# Surrogate-model predictions for known or invented materials (not calculations)

At the ML-r2SCAN and HSE06 level, Li₂Cu₃Ge₄O₁₂ (P-1) shows a static relative permittivity of 8.2.
According to ML-r2SCAN+U and HSE06, Mn4SiO10 (P42/m) has a static relative permittivity of 17.5.